Rough figures, taken from calculations and perturbed at random.

In the approximate r2SCAN (Ansatz, on VASP's structure) description of the B-on-Si defect in atomic layer 5 (site 8, next to 4 Si atoms) of the Si/amorphous Ti0.50Si0.50 junction, wide sample 1, the segregation energy from the bulk is about -0.45 eV.
The approximate HSE06 hybrid DFT functional places the binding energy (positive if they attract) (B_Al(0) + v_Al(+1) → B_Al–v_Al(+1)) for B on Al's site next to a vacancy of Al in wurtzite AlN (P63mc) (remark: B_Al–v_Al can rearrange into a lower defect; v_Al can rearrange into a lower defect) at 1.07 eV.
With the approximate HSE06 hybrid DFT functional, the migration barrier (within the (0 0 1) plane) for Cu migration by the vacancy mechanism in ZnO (P63mc, wurtzite, on Zn's site, paired with a vacancy of Zn, charge -2, unpaired electrons: 1) works out to 1.38 eV.
The approximate r2SCAN meta-GGA migration barrier (at least along [0 1 0]) for P migration by the vacancy mechanism in NiSi (Pnma, orthorhombic, on Si's site, paired with a vacancy of Si) is about 1.3 eV.
With exchange and correlation described by approximate r2SCAN meta-GGA, the partition energy (inside AlN less inside GaN) for interstitial H at the AlN/GaN(0001) interface (sheet concentration of 2.85×10¹⁴ atoms/cm²) is 0.00 eV.
For Y on Hf's site next to Y on Hf's site in HfSiO4 (I41/amd), we find the approximate PBE0 transition level above valence band (-1/-2) to be 0.87 eV.
Turning to P_Si at the a-Ni0.50Si0.50/Si contact (plane 2, site 1, 4 Si neighbours, sample 3), the approximate HSE06 (Ansatz, unrelaxed, k points: 2) segregation energy from the bulk amounts to -1.19 eV.
